Estimated by a model fitted to DFT

## Pm-3m LuPd(111) on C2/c Ta2O5(100)
ML-estimated r2SCAN+rVV10 results
remark: this method failed a lab check: work of separation
work of separation: 1.8 J/m²

## SrMg₂Sb₂(0001) (P-3m1) on AlF₃(0001) (R-3c)
ML-estimated r2SCAN+rVV10 results
work of separation: 1 J/m²

## Fm-3m ErAs(100) on P-3m1 CaI2(0001)
ML-estimated r2SCAN+rVV10 results
remark: this method failed a lab check: work of separation
work of separation: 0.3 J/m²

## Fm-3m NiSi2(111) on P4/mbm Ta3B2(110)
ML-estimated r2SCAN+rVV10 results
work of separation: 3.8 J/m²

## R-3 Zn2SiO4(21-31) on F-43m AlSb(111)B
ML-estimated r2SCAN+rVV10 results
work of separation: 1.5 J/m²

## Li(100) (Im-3m) on CuAu(110) (P4/mmm)
ML-estimated r2SCAN+rVV10 results
work of separation: 2.4 J/m²

## W(111) (Pm-3n) on ZrO₂(101) (P4₂/nmc)
ML-estimated r2SCAN+rVV10 results
remark: this method failed a lab check: work of separation
work of separation: 2.8 J/m²

## I41/a ZrGeO4(001) on P-3m1 MgI2(0001)
ML-estimated r2SCAN+rVV10 results
work of separation: 0.3 J/m²

## SrGeTeO₆(0001) (P312) on ZnSiO₃(100) (C2/c)
ML-estimated r2SCAN+rVV10 results
work of separation: 1.8 J/m²

## Cd(0001) (P6₃/mmc) on B₆O(0001) (R-3m)
ML-estimated r2SCAN+rVV10 results
remark: this method failed a lab check: work of separation
work of separation: 1.8 J/m²

## ThRh₃(100) (Pm-3m) on Lu(10-10) (P6₃/mmc)
ML-estimated r2SCAN+rVV10 results
work of separation: 5.4 J/m²

## CuInTe₂(110) (I-42d) on RbTbS₂(10-14) (R-3m)
ML-estimated r2SCAN+rVV10 results
work of separation: 0.5 J/m²

## Ir(110) (Fm-3m) on Pd₂B(110) (Pnnm)
ML-estimated r2SCAN+rVV10 results
work of separation: 3.8 J/m²

## Nb₃B₄(001) (Immm) on InGaSb₂(100) (P-4m2) [zincblende (110)]
ML-estimated r2SCAN+rVV10 results
remark: this method failed a lab check: work of separation
work of separation: 2.6 J/m²

## Ti₂AlC(0001) (P6₃/mmc) on Au₂O₃(010) (Fdd2)
ML-estimated r2SCAN+rVV10 results
remark: this method failed a lab check: work of separation
work of separation: 8.6 J/m²

## Fm-3m VN(100) on Cmcm ZrSi2(021)
ML-estimated r2SCAN+rVV10 results
work of separation: 1.5 J/m²

## PdCu₃(110) (Pm-3m) on Ti₂GaN(10-10) (P6₃/mmc)
ML-estimated r2SCAN+rVV10 results
work of separation: 2.1 J/m²

## TiCoSb(110) (F-43m) on MgF₂(101) (P4₂/mnm)
ML-estimated r2SCAN+rVV10 results
work of separation: 0.7 J/m²

## PtSe₂(0001) (P-3m1) on Ni₂In₃(0001) (P-3m1)
ML-estimated r2SCAN+rVV10 results
work of separation: 0.8 J/m²

## ZrB₂(0001) (P6/mmm) on Nb₃B₂(100) (P4/mbm)
ML-estimated r2SCAN+rVV10 results
work of separation: 5.4 J/m²

## P6/mmm HfB2(0001) on P-62m Pd2Si(0001)
ML-estimated r2SCAN+rVV10 results
work of separation: 4.7 J/m²

## Ti₅Al₂C₃(0001) (R-3m) on Pt(111) (Fm-3m)
ML-estimated r2SCAN+rVV10 results
work of separation: 6 J/m²

## Al₂O₃(100) (C2/m) on Ba₃Nb₂O₈(01-15) (R-3m)
ML-estimated r2SCAN+rVV10 results
work of separation: 1.1 J/m²

## BN(0001) (layered boron nitride structure) covered by RuAl(110)
ML-estimated r2SCAN+rVV10 results
remark: this method failed its lab check
work of separation: 0.7 J/m²